Approximate values: calculated results with some random noise added.

For the pair binding energy for S_O× + Ta_Hf× → (S_O-Ta_Hf)× (energy released on pairing) for substitutional sulfur on the oxygen site neighboring substitutional tantalum on the hafnium site (S_O–Ta_Hf) in baddeleyite-type hafnium dioxide (remark: a level of S_O–Ta_Hf may be missing), the approximate PBE0 value is 0.2 eV.
The ΔE_m for migration in the (0 0 1) plane obtained with approximate HSE06 for gallium hopping between interstitial positions in rhombohedral yttrium oxide fluoride (q=+3) (remark: In r2SCAN a form with the displaced host atom further from the guest, or the host further rearranged, lies up to 0.4 eV below the lowest compact form; In r2SCAN the search met a form with two or more host atoms on other elements' sites, 2.1 eV under the path's top) is 2.2 eV.
Note that the approximate HSE06 energy change on moving the impurity from the main interface site to a substitutional site in the silicon interior for N in place of Si at the interface of GaP on Si(001) (1.69×10¹⁴ per cm²) (remark: another sort of site lies lower) is about 0.54 eV.
The approximate r²SCAN+rVV10 with HSE06 band edges VBO (SrCN₂ − SrTiO₃) for the SrCN₂(011̄2) (R3̄m)/SrTiO₃(110) (Pm3̄m) interface is 1.0 eV.
Using approximate HSE06, we find that the (+5/+3) level's depth below the conduction band minimum for substitutional nitrogen on the oxygen site neighboring substitutional strontium on the hafnium site (N_O–Sr_Hf) in polar orthorhombic hafnium dioxide (Pca2₁, #29) (remark: the host may rearrange around N_O–Sr_Hf(+5); N_O–Sr_Hf(+5) may not be converged; the host may rearrange around N_O–Sr_Hf(+3)) is 5.95 eV.
The approximate r²SCAN prediction for the lowest site segregation energy ΔE_seg of the Tl impurity in Rh at T = 500 K is about -0.99 eV.
Density functional theory with approximate PBE0 puts the (0/-2) level relative to the valence band maximum for substitutional magnesium on the zirconium site neighboring substitutional strontium on the zirconium site (Mg_Zr–Sr_Zr) in monoclinic zirconium oxide (remark: the host may rearrange around Mg_Zr–Sr_Zr(0); the host may rearrange around Mg_Zr–Sr_Zr(-2)) at 0.84 eV.
For the CBO (Ba₂NF − GeSe) for the Ba₂NF(0001) (R3̄m)/GeSe(100) (Pnma) interface, the approximate r²SCAN+rVV10 with HSE06 band edges value is about 1.6 eV.
In the case of Sb_Si at the a-Ti₀.₃₃(Si,Ge)0.67/Si₀.₅Ge₀.₅ contact (sample 4, plane 5, site 1, neighbours: 1 Ge, 3 Si), the segregation energy relative to the bulk from approximate HSE06 with spin–orbit coupling is about -0.1 eV.
The entry for Cd substituting for Al, Ga or In at the In₀.₅Al₀.₅As/In₀.₅Ga₀.₅As(001) interface (1.44×10¹⁴ atoms/cm²) records the approximate r²SCAN bulk-to-interface segregation energy ΔE_seg (In₀.₅Ga₀.₅As bulk reference) as 0.01 eV.
Note that the approximate HSE06 pair binding energy for neutral defects (energy released on pairing) for substitutional phosphorus on the sulfur site neighboring substitutional selenium on the sulfur site (P_S–Se_S) in 2H-molybdenum(IV) sulfide (remark: P_S–Se_S(-1) has its parts in two layers) is -0.23 eV.
For PtTe/AlN(0001) (remark: this method failed its lab check), we find the approximate r²SCAN with HSE06 band edges n-type Schottky barrier to be 2.85 eV.
According to approximate r²SCAN, the W_sep (unrelaxed) for crystalline VW on an a-Al₂O₃ substrate, with 4.5 O/nm² at the interface (remark: a learned potential made the glass) equals about 2.04 J/m².
With exchange and correlation described by approximate HSE06, the pair binding energy for N_O••• + Ti_Hf× → (N_O-Ti_Hf)••• (energy released on pairing) for N on O's site next to Ti on Hf's site in HfO2 (Pca21) is about 0.92 eV.
The predicted n-type Schottky barrier for Y₂In/AlAs(001) (remark: this method failed its lab check), using approximate r²SCAN with HSE06 band edges, is about 0.60 eV.
When the junction between In₀.₀₆₂₅Ga₀.₉₃₇₅As₀.₀₆₂₅Sb₀.₉₃₇₅ and InAs on GaSb(001) is treated with approximate HSE06 with spin–orbit coupling, the VBO (In₀.₀₆₂₅Ga₀.₉₃₇₅As₀.₀₆₂₅Sb₀.₉₃₇₅ − InAs) is about 0.77 eV.
If approximate r²SCAN is used for diffusion of the Cr_Ru-V_Ru complex in hcp ruthenium metal, the resulting vacancy formation energy (VFE) is about 2.76 eV.
